Estimated by a model fitted to DFT

| formula | method | remark | W_sep [J/m2] |
|---|---|---|---|
| film of tetragonal CoPt(100) on α-V3S(110) | ML-estimated r2SCAN+rVV10 | - | 3.9 |
| P6/mmm TiB2(0001) on P-3m1 MgBr2(0001) | ML-estimated r2SCAN+rVV10 | this method failed a lab check: work of separation | 0.32 |